Surrogate-model predictions for known or invented materials (not first-principles results):

Task: estimate the ML-r²SCAN+rVV10 result for amorphous 59.1WO3–25.8Ta2O5–15.1TeO2 (mol%) (remark: a learned potential made the glass).
Answer: tensile modulus 52.8 GPa

Q: What does ML-r²SCAN+rVV10 give for a-Al0.43Hf0.42W0.15O1.222N0.475 (remark: a learned potential made the glass)?
A: The tensile modulus is 149 GPa.

Task: estimate the ML-DFT (r2SCAN) result for Fe42Ni35La23 metallic glass (remark: a learned potential made the glass; the modulus is about 15% above a fully relaxed glass's).
Answer: tensile modulus 66 GPa

Task: estimate the ML-DFT (r2SCAN) result for a-W56Ta26As12Se6 (remark: a learned potential made the glass; the modulus is about 15% above a fully relaxed glass's).
Answer: tensile modulus 167 GPa

Q: What does ML-DFT (r2SCAN) give for Fe51Co17P16Ni16 metallic glass (remark: a learned potential made the glass; the modulus is about 15% above a fully relaxed glass's)?
A: The tensile modulus is 144 GPa.

Task: estimate the ML-r²SCAN+rVV10 result for a-Si0.84Mg0.14Ba0.02O1.384N0.304 (remark: a learned potential made the glass).
Answer: tensile modulus 95 GPa

Q: What does ML-r²SCAN+rVV10 give for amorphous Al55Y29Hf16 oxide (remark: a learned potential made the glass)?
A: The tensile modulus is 134 GPa.

Task: estimate the ML-r²SCAN+rVV10 result for amorphous 65.1HfO2–13.6Al2O3–16.6CaO–4.7Ta2O5 (mol%) (remark: a learned potential made the glass).
Answer: tensile modulus 132 GPa

Q: What does ML-r²SCAN+rVV10 give for amorphous 50SiO2–28ZnO–22WO3 (mol%) (remark: a learned potential made the glass)?
A: The tensile modulus is 50.9 GPa.

Task: estimate the ML-r²SCAN+rVV10 result for amorphous Al70C14N13O3 at 1.943 g/cm³ (remark: a learned potential made the glass).
Answer: tensile modulus 107 GPa

Task: estimate the ML-DFT (r2SCAN) result for Fe63Ga21Nb16 metallic glass (remark: a learned potential made the glass; the modulus is about 15% above a fully relaxed glass's).
Answer: tensile modulus 130 GPa

Task: estimate the ML-r²SCAN+rVV10 result for a-C35Cu32B33 (2.007 g/cm3) (remark: a learned potential made the glass).
Answer: tensile modulus 153 GPa

Q: What does ML-r²SCAN+rVV10 give for amorphous Zn82Zr18 oxide (remark: a learned potential made the glass)?
A: The tensile modulus is 97 GPa.

Task: estimate the ML-r²SCAN+rVV10 result for amorphous 62.6La2O3–30.9HfO2–6.5SiO2 (mol%) (remark: a learned potential made the glass).
Answer: tensile modulus 87 GPa

Q: What does ML-DFT (r2SCAN) give for amorphous Fe46Ni32B22 (remark: a learned potential made the glass; the modulus is about 15% above a fully relaxed glass's)?
A: The tensile modulus is 161 GPa.

Task: estimate the ML-r²SCAN+rVV10 result for amorphous 75SiO2–22.5Y2O3–2.5Ta2O5 (mol%) (remark: a learned potential made the glass).
Answer: tensile modulus 84 GPa

Q: What does ML-r²SCAN+rVV10 give for amorphous Si64Ca20K16 oxide (remark: a learned potential made the glass)?
A: The tensile modulus is 53 GPa.

Task: estimate the ML-DFT (r2SCAN) result for a-Co43B31Fe14Si12 (remark: a learned potential made the glass; the modulus is about 15% above a fully relaxed glass's).
Answer: tensile modulus 211 GPa

Q: What does ML-r²SCAN+rVV10 give for W65C35 metallic glass (2.417 g/cm3) (remark: a learned potential made the glass)?
A: The tensile modulus is 314 GPa.

Task: estimate the ML-DFT (r2SCAN) result for W55B28Zr17 metallic glass (remark: a learned potential made the glass; the modulus is about 15% above a fully relaxed glass's).
Answer: tensile modulus 227 GPa

Q: What does ML-DFT (r2SCAN) give for amorphous Co56B29Ga15 (remark: a learned potential made the glass; the modulus is about 15% above a fully relaxed glass's)?
A: The tensile modulus is 177 GPa.

Task: estimate the ML-r²SCAN+rVV10 result for amorphous Si54H46 at 2.062 g/cm³ (remark: a learned potential made the glass).
Answer: tensile modulus 73 GPa

Q: What does ML-r²SCAN+rVV10 give for amorphous Al56B24Zr20 oxide (remark: a learned potential made the glass)?
A: The tensile modulus is 126 GPa.

Q: What does ML-r²SCAN+rVV10 give for amorphous Si37Zn32Ga31 oxide (remark: a learned potential made the glass)?
A: The tensile modulus is 80 GPa.